ML estimates (not simulated directly).

Task: estimate the ML-DFT-HSE06 result for FeMgF5 (space group P2_1/c, monoclinic).
Answer: predicted E_gap 5.10 eV

Task: estimate the ML model of a dielectric-dependent hybrid + spin-orbit coupling result for β-Al1.5In0.5O3/β-AlIn0.5Ga0.5O3 on β-Al0.25Ga1.75O3(−201) (remark: this method failed a lab check).
Answer: valence-band edge of β-Al1.5In0.5O3 above that of β-AlIn0.5Ga0.5O3 -0.28 eV

Q: What does ML-DFT-HSE06 give for CrCs2F6 (space group I4/mmm, tetragonal)?
A: The predicted E_gap is 3.09 eV.

Task: estimate the ML-DFT-r2SCAN result for NiSO4(010) (space group Cmcm, orthorhombic).
Answer: surface energy γ 0.76 J/m²

Q: What does ML-r2SCAN with HSE06's shift give for melt-quenched amorphous Te86La14 (remark: a learned potential made the glass; this method failed a lab check)?
A: The predicted Tauc gap is 0.77 eV.

Q: What does ML-r2SCAN with HSE06's shift give for melt-quenched amorphous Ge46Ga41Te13 (remark: a learned potential made the glass; this method failed a lab check)?
A: The predicted Tauc gap is 0.61 eV.

Q: What does ML-DFT-r2SCAN give for AlDyO3 (space group P6_3/mmc, hexagonal)?
A: The mh* is 1.31 m_e.

Task: estimate the ML-r2SCAN+rVV10 result for Hf2ZrSe3O3 (space group Pnma).
Answer: mh* 0.67 m_e